Machine-learning estimates, not calculations

ML-r2SCAN+rVV10 predicts that P6/mmm TaB2(10-11) on P-421m AgYTe2(100) (remark: this method failed a lab check: work of separation) has a work of interfacial separation of 1.1 J/m2. ML-r2SCAN+rVV10 predicts that Fm-3m Rh(110) on P4/mbm Hf3Si2(100) has a work of interfacial separation of 5.72 J/m2. ML-r2SCAN+rVV10 gives cadmium diphosphide (100) [Pna21] on a barium calcium tungstate (001) [I4/m] substrate a work of interfacial separation of 0.71 J/m2. ML-r2SCAN+rVV10 predicts that CuPd(110) on a vanadium carbide (001) substrate (remark: this method has passed no lab check, and failed one on pairs that react) has a work of separation (WoS) of 2.68 J/m2. ML-r2SCAN+rVV10 predicts that Fm-3m LuS(100) on P42/mnm V8N(100) has a work of interfacial separation of 2.66 J/m2. ML-r2SCAN+rVV10 predicts that Fd-3m LuRh2(100) on P4/mmm FeNi(001) has a work of interfacial separation of 4.09 J/m2. ML-r2SCAN+rVV10 predicts that Imma BaAg2(011) on Pm-3m ScAl3(110) has a work of interfacial separation of 1.4 J/m2. ML-r2SCAN+rVV10 predicts that calcium(111) [Fm-3m] on a tantalum arsenide (103) [I41md] substrate has a work of interfacial separation of 2.1 J/m2. ML-r2SCAN+rVV10 gives Fm-3m TaC(100) on F-43m TaRuSb(100) (remark: this method failed a lab check: work of separation) a work of interfacial separation of 2.17 J/m2. ML-r2SCAN+rVV10 gives C2 Ni5Ge3(100) on P-3m1 TiTe2(0001) a work of interfacial separation of 1.26 J/m2. ML-r2SCAN+rVV10 predicts that Pm-3n Mo3Ga(100) on P4132 Mo3Al2C(100) has a work of interfacial separation of 5.05 J/m2. ML-r2SCAN+rVV10 gives silver(111) on a barium fluoride (111) substrate (remark: this method failed a lab check: a work of adhesion's change between two substrates) a work of separation (WoS) of 0.44 J/m2.